Estimated by a model fitted to DFT

Compound	Symmetry	System	Method	Result
diamond cubic Si	-	1NN complex of Pt substituting for Si with the Cl_i defect	ML-estimated HSE06	binding energy of the neutral pair 1.46 eV
Hf0.5Zr0.5O2 in hafnia's polar orthorhombic form, with Hf and Zr in alternate (001) planes	-	N substituting for O paired with the Zr vacancy	ML-HSE06	neutral binding energy 4.79 eV
4H-SiC	-	B_C-Cu_i complex	surrogate HSE06	binding energy (positive if they attract) (B_C(0) + Cu_i(+1) → B_C–Cu_i(+1)) 0.86 eV
rutile TiO2	-	first-neighbour pair formed by the V_O defect and an interstitial Fe atom	ML-estimated HSE06	energy released by the reaction v_O(+2) + Fe_i(+1) → v_O–Fe_i(+3) 0.23 eV
hexagonal BN	-	complex of a N_B substitution and sodium on the boron site	ML-estimated HSE06	binding energy for E_F pinned at the conduction band's bottom 0.98 eV
bulk 2H-WS2	-	nearest-neighbour pair of the O-on-S substitution and the Cr_i defect	ML-estimated HSE06	fixed-charge binding energy for O_S(0) + Cr_i(+2) → O_S–Cr_i(+2) 0.05 eV
CaF2	Fm-3m	P-on-F substitution paired with As occupying one F site at nearest-neighbour distance	ML-HSE06	fixed-charge binding energy for As_F(+2) + P_F(+4) → As_F–P_F(+6) 1.39 eV
monoclinic ZrO2	P21/c	chlorine on the oxygen site paired with niobium substituting for zirconium	ML-estimated HSE06	binding energy for Cl_O(+1) + Nb_Zr(0) → Cl_O–Nb_Zr(+1) 0.29 eV
β-Si3N4	-	interstitial H next to interstitial Mn	ML-HSE06	binding energy, neutral complex from neutral partners 2.38 eV
zircon, ZrSiO4	-	F on the O site paired with substitutional Sn on the Si sublattice	ML-HSE06	reaction energy gain for F_O(-1) + Sn_Si(-2) → F_O–Sn_Si(-3) 1.06 eV
wurtzite BeO	-	vacant O site as a nearest neighbour of Li on the Be sublattice	estimated HSE06	binding energy (Fermi level at mid-gap) 0.91 eV
wurtzite AlN	-	In on Al's site next to Ti on Al's site	ML-estimated HSE06	energy gain upon In_Al(0) + Ti_Al(-1) → In_Al–Ti_Al(-1) 0.08 eV